| Formula | Space group | Case | Theory | Remark | Result |
|---|---|---|---|---|---|
| C11H17NO3S | P-1 | substitutional Ni on the N site | ML-HSE06 | further charges may be stable | transition level ε(+1/0) measured from the VBM 0.8 eV |
| ScRu6As4 | P-6m2 | - | ML-r2SCAN | - | electron-phonon resistivity at 300 K 56 micro-ohm cm |
| Al(NH3)PO4 | P3 | - | ML-r2SCAN+rVV10 | - | effective mass of a hole (m*_h) 8 m0 |
| CuRh3 | Pm-3m | - | ML-r2SCAN | without LO-TO splitting | ω_max(Γ) 237 1/cm |